Cu4GeS5 [Pmmn] / ML-DFT-r2SCAN / ΔHf -0.32 eV atom⁻¹
monoclinic Bi4V2O11 [Cm], Mg incorporated on the vanadium sublattice / ML-DD-RSH-CAM (remark: further charges may be stable) / (1-/0) charge transition level above the VBM 1.60 eV
R-3m LiCoO2(0001) on F-43m SiC(110) / ML-r2SCAN+rVV10 with HSE06 band edges / valence-band edge of LiCoO2 above that of SiC -0.35 eV
orthorhombic Sr2NiCuSn4 [Amm2] / ML-DFT-r2SCAN / ΔHf -0.50 eV atom⁻¹
NiAl(110) on Sc2O3(110) (bixbyite structure) / ML-r2SCAN+rVV10 with HSE06 band edges / barrier height ΦBn 2.03 eV
amorphous Ir53Fe31B16 / ML-DFT-r2SCAN (remark: a learned potential made the glass; the modulus is about 15% above a fully relaxed glass's) / modulus of elasticity 165 GPa
amorphous Si40Sr31Al29 oxynitride with 37% N / an ML model of a learned potential / mass density ρm 3.43 g/cc
monoclinic Mn2Ru3O6Br [P2/c] / ML-r2SCAN+U+rVV10 / ΔHf -1.30 eV atom⁻¹
TiPt8/AlSb (110) interface / ML-DFT-r2SCAN / interfacial energy γ -1.11 J/m^2
tetragonal BaCuMgAlSe4 [I-4] / ML-G0W0 with spin-orbit coupling / estimated E_gap 2.50 eV
amorphous Cu66Ti34 oxide / ML-r2SCAN+rVV10 (remark: a learned potential made the glass) / per-atom formation energy -2.09 eV atom⁻¹
In42S34Si24 glass / ML-r2SCAN+rVV10 (remark: a learned potential made the glass) / material density 4.54 g/cc
monoclinic Ni2BeBr6 [C2/m] / ML-DFT-HSE06 / estimated E_gap 3.40 eV
monoclinic YCu3Si2 [C2/m], (131) surface / ML-DFT-r2SCAN / surface formation energy 1.38 J/m^2
rhombohedral SbFe2Ni2Al5 [R-3m], neutral Sb vacancy, under antimony-rich conditions / ML-DFT-r2SCAN / formation energy E_f 0.70 eV
beta-titanium, iron dissolved at low concentration / ML-DFT-r2SCAN / enthalpy of solution from the pure element 0.16 eV